Values estimated by a neural network (not calculations)

Task: estimate the ML-r²SCAN+rVV10 result for RaLa2ZnS5 [No. 140].
Answer: K0 66 GPa